Machine-learning estimates, not calculations

estimated r2SCAN+rVV10 run on C2/m CoGe(001) on I4/mcm Cr5B3(001) finished: work of separation per unit area = 5.04 J/m^2